# Output of a DFT surrogate for possibly hypothetical materials (not calculations)

ML-r2SCAN, quasi-harmonic to first order run on Y₇Ti₃In₄N₁₄ (I4/mmm) finished: mean linear thermal expansion coefficient at 300 K from r2SCAN = 9.3 ppm/°C
ML-r2SCAN, quasi-harmonic to first order run on Li₄AlSi₂ (R3m) finished: mean linear thermal expansion coefficient at 300 K from r2SCAN = 24.6 ppm/°C
ML-r2SCAN, quasi-harmonic to first order run on Er₈CPt₆ (Fm-3m) finished: mean linear thermal expansion coefficient at 300 K from r2SCAN = 9.9 ppm/°C
ML-r2SCAN, quasi-harmonic to first order run on Ca₅Lu₂O₈ (Immm) finished: mean linear thermal expansion coefficient at 300 K from r2SCAN = 10.5 ppm/°C